Estimated by a model fitted to DFT

estimated r²SCAN+rVV10 predicts that cubic LaNi2 (111)/rhombohedral Bi2Te3 (0001) (remark: this method failed a lab check: work of separation) has a work of separation of 1.6 J/m^2.
estimated r²SCAN+rVV10 predicts that P213 RhSi(110) on Fm-3m Cu(100) has a work of separation of 2.9 J/m^2.
estimated r²SCAN+rVV10 predicts that tetragonal TaRu (101)/tetragonal Hf2Si (001) has a work of separation of 4.2 J/m^2.
estimated r²SCAN+rVV10 gives cubic LaSe (100)/tetragonal RuO2 (110) a work of separation of 3.4 J/m^2.